Estimated by a model fitted to DFT

Crystal & System & Theory & Result \\
\hline
4H-silicon carbide & Co_i–Cu_i complex & ML-HSE06 hybrid DFT & binding energy (positive if they attract) (Co_i(+2) + Cu_i(+1) → Co_i–Cu_i(+3)) -0.63 eV \\
theta-alumina & N_O–Na_i complex & ML-predicted HSE06 hybrid DFT & binding energy (positive if they attract) (N_O(-1) + Na_i(+1) → N_O–Na_i(0)) 0.84 eV \\